Within ML-r2SCAN+rVV10 with HSE06 band edges, the tetragonal Zr3Si (100)/tetragonal AgAuF4 (101) contact (remark: this method failed a lab check) is found to have an n-SBH of 0.75 eV.

the tetragonal MoSi2 (101)/monoclinic MgV2O6 (10-1) contact was studied in ML-r2SCAN+rVV10 with HSE06 band edges (remark: this method failed a lab check), where its n-SBH equals 0.55 eV.

the CrSi2-type TaGe2 (10-11)/tetragonal Pr2O2Te (101) contact was studied in ML-r2SCAN+rVV10 with HSE06 band edges (remark: this method failed a lab check; 4f levels left out), where its n-SBH equals 1.50 eV.

Within ML-r2SCAN+rVV10 with HSE06 band edges, the fcc Cu (111)/post-perovskite CaPtO3 (011) contact (remark: this method failed a lab check) is found to have an n-SBH of 1.73 eV.

Within ML-r2SCAN+rVV10 with HSE06 band edges, P-6m2 MoC(10-10) on R3m InGaZnO4(11-20) (remark: this method failed a lab check) is found to have an n-SBH of 0.14 eV.

the hexagonal Nb5N6 (10-12)/orthorhombic In4Se3 (010) contact was studied in ML-r2SCAN+rVV10 with HSE06 band edges (remark: this method failed a lab check), where its n-SBH equals -0.08 eV.

the monoclinic CoGe (100)/chalcopyrite AgAlTe2 (110) contact was studied in ML-r2SCAN+rVV10 with HSE06 band edges (remark: this method failed a lab check), where its n-SBH equals 1.07 eV.

the tetragonal Y2BiO2 (101)/triclinic Fe3Al2Si3 (001) contact was studied in ML-r2SCAN+rVV10 with HSE06 band edges (remark: this method failed a lab check), where its n-SBH equals 0.92 eV.

the MAX-phase Ti2GaN (0001)/tetragonal Bi2O2Se (103) contact was studied in ML-r2SCAN+rVV10 with HSE06 band edges (remark: this method failed a lab check), where its n-SBH equals -0.43 eV.

Within ML-r2SCAN+rVV10 with HSE06 band edges, the 3C-Ag (111)/B1 CdO (100) contact (remark: this method failed a lab check) is found to have an n-SBH of -0.73 eV.

Within ML-r2SCAN+rVV10 with HSE06 band edges, the orthorhombic NiGe (001)/tetragonal PtS (101) contact (remark: this method failed a lab check) is found to have an n-SBH of 0.75 eV.

Within ML-r2SCAN+rVV10 with HSE06 band edges, P-3m1 ZrTe2(0001) on P63mc AlN(11-20) (remark: this method failed a lab check) is found to have an n-SBH of 3.92 eV.

Within ML-r2SCAN+rVV10 with HSE06 band edges, the face-centered cubic Pb (111)/antifluorite Na2Te (111) contact (remark: this method failed a lab check) is found to have an n-SBH of 0.99 eV.

the ζ-Fe2N-type W2C (111)/monoclinic ScTaO4 (010) contact was studied in ML-r2SCAN+rVV10 with HSE06 band edges (remark: this method failed a lab check), where its n-SBH equals 1.22 eV.

the hexagonal LaGa2 (10-12)/vacancy-ordered double perovskite Cs2ZrCl6 (111) contact was studied in ML-r2SCAN+rVV10 with HSE06 band edges (remark: this method failed a lab check), where its n-SBH equals 0.32 eV.

P63/mmc Ti2InN(0001) on R-3m Ba3V2O8(0001), fit 3 was studied in ML-r2SCAN+rVV10 with HSE06 band edges (remark: this method failed a lab check), where its n-SBH equals 0.47 eV.